These calculated values have been blurred a little, so none is exact

monoclinic HfO2 in P21/c, Sr on Hf's site next to a vacancy of O by approximate HSE06 (remark: the host may rearrange around Sr_Hf–v_O(+2); a lower state of Sr_Hf–v_O(+2) may be missing; the host may rearrange around Sr_Hf(0)) => energy released by the reaction Sr_Hf(0) + v_O(+2) → Sr_Hf–v_O(+2) 0.98 eV
hexagonal GaN, substitutional Mg on the Ga site immediately neighbouring the Sn-on-Ga substitution by approximate HSE06 => binding energy (positive if they attract) (Fermi level at the valence band's top) 0.17 eV